{"formula": "La₄CaTe₅", "sg": "#139", "xc": "ML-r²SCAN+rVV10", "K [GPa]": 57}
{"formula": "Ga₃Mn₃SbGe₂O₁₄", "sg": "#150", "xc": "ML-r²SCAN", "K [GPa]": 133}
{"formula": "RhAuS₂", "sg": "#13", "xc": "ML-r²SCAN", "K [GPa]": 106}
{"formula": "Ga₄Zr₂MgSr₄Ba₃", "sg": "#139", "xc": "ML-r²SCAN", "K [GPa]": 25}
{"formula": "WRh₂Ti₃", "sg": "#123", "xc": "ML-r²SCAN", "K [GPa]": 206}
{"formula": "Sn₂AlSe", "sg": "#25", "xc": "ML-r²SCAN", "K [GPa]": 45}
{"formula": "Sc₄C₂In", "sg": "#63", "xc": "ML-r²SCAN", "K [GPa]": 99}
{"formula": "V5Al2Sb", "sg": "I4/mcm", "xc": "ML-r²SCAN", "K [GPa]": 118}
{"formula": "In₅RhCe", "sg": "#123", "xc": "ML-r²SCAN", "K [GPa]": 74}
{"formula": "Sn₃PtBa₃", "sg": "#12", "xc": "ML-r²SCAN", "K [GPa]": 35}
{"formula": "SnGaSr₂Sb", "sg": "#59", "xc": "ML-r²SCAN+rVV10", "K [GPa]": 34}
{"formula": "La4Ti3NbC2", "sg": "Fmm2", "xc": "ML-r²SCAN", "K [GPa]": 60}
{"formula": "AlZn₂Nb₃Y₃", "sg": "#189", "xc": "ML-r²SCAN", "K [GPa]": 89}
{"formula": "PdSi₄O₉N₂", "sg": "#2", "xc": "ML-r²SCAN+rVV10", "K [GPa]": 29}
{"formula": "Ag2CaPO4", "sg": "Pmn21", "xc": "ML-r²SCAN+U", "K [GPa]": 78}
{"formula": "GaRh₁₂B₆", "sg": "#204", "xc": "ML-r²SCAN", "K [GPa]": 242}